Approximate values from a learned model for real and hypothetical materials (not first-principles results).

ML-r²SCAN+rVV10 gives the cubic C (100)/tetragonal Na2HgO2 (001) interface (remark: this method failed a lab check) a work of separation of 0.57 J/m².
ML-r²SCAN+rVV10 gives the body-centered cubic Li (110)/tetragonal Ta2Ni (110) interface (remark: this method failed a lab check) a work of separation of 2.44 J/m².